Surrogate-model predictions

Formula  Case  Theory  E_bind for Cl(Sb)^{×} + Sc(Ga)^{×} -> (Cl(Sb)–Sc(Ga))^{×} (isolated defects minus complex) [eV]
cubic gallium antimonide  Sc(Ga)–Cl(Sb) center  surrogate HSE06 hybrid DFT  0.65